Learned estimates of DFT results for possibly hypothetical materials (not calculations)

With ML-DFT (r2SCAN), we obtain for Cr2Be3O9(001) (P21/m) (from the bulk band edges) an IP of 8.37 eV.
Calculations on Al2MgSb2Se4(0001) (P-3m1) (from the bulk band edges) with ML-hybrid DFT (HSE06) yield an IP of 4.45 eV.
With ML-HSE06 with spin–orbit coupling, we obtain for the interface of Zn0.4375Cd0.5625Se with Al0.75Ga0.25As0.5625Sb0.4375, strained to Zn0.625Cd0.375Se (001) (remark: this method failed a lab check) a valence band lineup (Zn0.4375Cd0.5625Se measured from Al0.75Ga0.25As0.5625Sb0.4375) of -1.01 eV.
With ML-r2SCAN+rVV10, we obtain for NH4CaF3 (P-4m2) a B0 of 62 GPa.